Estimates for ideal, clean interfaces

1. La(111) in contact with Ta-terminated ε-Fe2N-structured Ta2N(10−11): ML-estimated r2SCAN+rVV10 (remark: this method has passed no lab check, and failed one on pairs that react) work of separation W_sep 3.29 J/m²
2. Tl(0001) in contact with Al-terminated γ-LiAlO2-structured LiAlO2(101): ML-estimated r2SCAN+rVV10 (remark: this method failed a lab check: a work of adhesion's change between two substrates) work of separation W_sep 0.67 J/m²
3. Ni(100)/ZnSe2(110) interface: ML-estimated r2SCAN+rVV10 (remark: this method failed a lab check: work of separation) work of separation W_sep 2.52 J/m²
4. Ru(0001)/MoSe2(0001) interface: ML-estimated r2SCAN+rVV10 (remark: this method failed a lab check: work of separation) work of separation W_sep 1.49 J/m²
5. AlB2-type YSi2(10-11)/SrTiO3(110) interface: ML-estimated r2SCAN+rVV10 (remark: this method failed a lab check: work of separation) work of separation W_sep 1.42 J/m²
6. InN(10-10)/Cu2CdGeSe4(001) interface: ML-estimated r2SCAN+rVV10 work of separation W_sep 1.06 J/m²
7. BP(110)/KLaO2(10-14) interface: ML-estimated r2SCAN+rVV10 work of separation W_sep 0.61 J/m²
8. Tl(0001) in contact with Pd-terminated delafossite-structured PdCoO2(0001): ML-estimated r2SCAN+rVV10 (remark: this method has passed no lab check, and failed one on pairs that react) work of separation W_sep 2.91 J/m²
9. RuAl(110) in contact with Sc-terminated aluminium diboride-structured ScB2(0001): ML-estimated r2SCAN+rVV10 (remark: this method has passed no lab check, and failed one on pairs that react) work of separation W_sep 3.94 J/m²
10. P-62m Pd2Ge(10-10) on Pm-3m FeNi3(110): ML-estimated r2SCAN+rVV10 work of separation W_sep 3.88 J/m²
11. AuSn(10-10)/SrPd5(11-21) interface: ML-estimated r2SCAN+rVV10 work of separation W_sep 2.44 J/m²
12. Pt2Ge(10-10)/MgTe2(100) interface: ML-estimated r2SCAN+rVV10 (remark: this method failed a lab check: work of separation) work of separation W_sep 1.37 J/m²